Surrogate-model predictions

With ML-estimated HSE06, we obtain for P on Al's site next to Sc on Al's site in w-AlN a binding energy (positive if they attract) (P_Al(+2) + Sc_Al(0) → P_Al–Sc_Al(+2)) of 0.13 eV.
With ML-estimated HSE06, we obtain for C on Ga's site next to I on N's site in wurtzite GaN an energy released by the reaction C_Ga(+1) + I_N(+2) → C_Ga–I_N(+3) of 0.5 eV.
Calculations on Ta replacing a Hf atom next to Te on the O site in baddeleyite-type HfO2 with estimated HSE06 yield a binding energy (positive if they attract) (Ta_Hf(+1) + Te_O(+6) → Ta_Hf–Te_O(+7)) of -1.08 eV.
Calculations on a C_Si substitution next to substitutional I on the O sublattice in α-quartz SiO2 with surrogate HSE06 yield a complex binding energy, C_Si(+1) + I_O(+1) → C_Si–I_O(+2) of 1.43 eV.
Calculations on an extra, interstitial hydrogen atom beside gallium at a tungsten site in bulk 2H-WSe2 with ML-estimated HSE06 (remark: shallow levels aren't counted) yield a 0/-1 thermodynamic level (from VBM) of 0.21 eV.
With surrogate HSE06, we obtain for a complex of lithium at a silicon site and a Li_i interstitial in β-Si3N4 a pair binding energy for a Fermi level at the valence band's top of 0.74 eV.
Calculations on a Ge_Si substitution beside a Bi_Si substitution in 4H-SiC with ML-predicted HSE06 (remark: shallow levels aren't counted) yield a +1/-1 charge-state transition energy above the VBM of 2.43 eV.
With ML-HSE06, we obtain for Ca occupying one Ti site and substitutional Si on the O site side by side in rutile TiO2 (remark: shallow levels aren't counted) an energy of the 0/-2 transition above the valence band top of 2.72 eV.
With ML-estimated HSE06, we obtain for a vacancy left by a missing O atom and one Zr atom in place of a host Zn atom on neighbouring sites in wurtzite ZnO a binding energy of the neutral pair of -0.3 eV.
Calculations on Si replacing an O atom next to a K interstitial in alpha-Al2O3 (R-3c) with estimated HSE06 (remark: shallow levels aren't counted) yield a +1/0 charge-state transition energy above the VBM of 3.86 eV.
Calculations on the Li_i defect paired with the Be interstitial at nearest-neighbour distance in molybdenite (MoS2) (P63/mmc) with estimated HSE06 (remark: shallow levels aren't counted) yield a +2/+1 thermodynamic level (from VBM) of 0.51 eV.
Calculations on the Be_i-K_i complex in HfSiO4 (I41/amd) with ML-predicted HSE06 yield a binding energy at E_F = mid-gap of -0.58 eV.